{"compound": "monoclinic AsS₄Sb", "space_group": "C2, monoclinic", "method": "ML-r²SCAN", "ε∞ (r2SCAN)": 7.64}
{"compound": "triclinic Au₃BaGaRuS₆", "space_group": "P1̄, triclinic", "method": "ML-r2SCAN and r2SCAN+rVV10", "high-frequency dielectric constant": 8.6}
{"compound": "trigonal AlCa₅Ge₂O₁₈PrTi₃", "space_group": "P3, trigonal", "method": "ML-r²SCAN", "high-frequency dielectric constant": 4.31}
{"compound": "CuSi2BAs4", "space_group": "I-42m", "method": "ML-HSE06+D3", "high-frequency dielectric constant": 12.0}
{"compound": "ZnCdIn4S8", "space_group": "I-42m", "method": "ML-HSE06", "high-frequency dielectric constant": 5.58}
{"compound": "tetragonal Ag₂SnTe₄Zn", "space_group": "I4̄, tetragonal", "method": "ML-r2SCAN and r2SCAN+rVV10", "high-frequency dielectric constant": 11.2}
{"compound": "Y2MgTeMoO10", "space_group": "C2/c", "method": "ML-r2SCAN and r2SCAN+rVV10", "high-frequency dielectric constant": 3.91}
{"compound": "rhombohedral CaF₆Ge", "space_group": "R3̄, rhombohedral", "method": "ML-HSE06", "high-frequency dielectric constant": 1.91}
{"compound": "monoclinic As₄IO₆Tl", "space_group": "P2/c, monoclinic", "method": "ML-HSE06", "high-frequency dielectric constant": 4.07}
{"compound": "rhombohedral BrOTh", "space_group": "R3̄m, rhombohedral", "method": "ML-r²SCAN", "ε∞ (r2SCAN)": 6.32}
{"compound": "CaAg2CeF8", "space_group": "I-4", "method": "ML-HSE06", "high-frequency dielectric constant": 3.07}
{"compound": "SrLi5H17RuPt2", "space_group": "P1", "method": "ML-r²SCAN", "ε∞ (r2SCAN)": 4.21}
{"compound": "monoclinic Rh₂S₆Tl₂U", "space_group": "C2/m, monoclinic", "method": "ML-r²SCAN", "ε∞ (r2SCAN)": 11.0}
{"compound": "orthorhombic Br₁₁In₂PoRb₄Sb", "space_group": "Pnma, orthorhombic", "method": "ML-HSE06", "high-frequency dielectric constant": 3.90}
{"compound": "Cs2TcF7", "space_group": "C2/c", "method": "ML-HSE06", "high-frequency dielectric constant": 2.25}
{"compound": "monoclinic In₃S₆Sb", "space_group": "P2₁/m, monoclinic", "method": "ML-r²SCAN", "ε∞ (r2SCAN)": 8.1}
{"compound": "monoclinic Ca₃N₆U₂", "space_group": "C2/m, monoclinic", "method": "ML-r²SCAN", "ε∞ (r2SCAN)": 7.20}
{"compound": "orthorhombic CuGaSe₃Ti", "space_group": "Cmcm, orthorhombic", "method": "ML-r2SCAN and r2SCAN+rVV10", "high-frequency dielectric constant": 18.5}
{"compound": "monoclinic Ag₆Cl₆F₁₂Hf₂Si", "space_group": "C2/c, monoclinic", "method": "ML-HSE06", "high-frequency dielectric constant": 2.87}
{"compound": "tetragonal Li₂S₂Se₂SiZn", "space_group": "I4̄2m, tetragonal", "method": "ML-r²SCAN", "ε∞ (r2SCAN)": 4.80}
{"compound": "YAlTe3", "space_group": "Pnma", "method": "ML-r2SCAN and PBEsol+U", "high-frequency dielectric constant": 8.9}
{"compound": "orthorhombic Bi₂KLi₇O₉Pu", "space_group": "Pbcm, orthorhombic", "method": "ML-r²SCAN", "high-frequency dielectric constant": 3.78}
{"compound": "triclinic CuMg₂MnO₁₄Sr₂Ta₃", "space_group": "P1̄, triclinic", "method": "ML-r2SCAN+U and HSE06", "high-frequency dielectric constant": 4.07}
{"compound": "tetragonal PdS₂Sc", "space_group": "I4/m, tetragonal", "method": "ML-r²SCAN", "ε∞ (r2SCAN)": 12.9}
{"compound": "monoclinic ZnC₂H₆", "space_group": "P2₁/c, monoclinic", "method": "ML-r²SCAN", "high-frequency dielectric constant": 2.64}
{"compound": "tetragonal HgRb₂SnTe₄", "space_group": "I4̄2m, tetragonal", "method": "ML-r2SCAN and HSE06", "high-frequency dielectric constant": 6.90}
{"compound": "monoclinic Mo₂O₉Ra₃", "space_group": "C2/c, monoclinic", "method": "ML-HSEsol", "high-frequency dielectric constant": 4.18}
{"compound": "monoclinic As₃Be₂SbSi₂", "space_group": "C2, monoclinic", "method": "ML-r²SCAN", "ε∞ (r2SCAN)": 10.6}
{"compound": "trigonal Na₄O₁₃Sn₃V₂", "space_group": "P3c1, trigonal", "method": "ML-r²SCAN", "high-frequency dielectric constant": 3.50}
{"compound": "tetragonal CaO₃Zr", "space_group": "P4/mbm, tetragonal", "method": "ML-r2SCANh", "high-frequency dielectric constant": 4.06}
{"compound": "Mg5Nb4O15", "space_group": "P-3m1", "method": "ML-HSE06", "high-frequency dielectric constant": 3.87}
{"compound": "tetragonal AgTbTe₂", "space_group": "P4̄2₁m, tetragonal", "method": "ML-r2SCANh", "high-frequency dielectric constant": 9.1}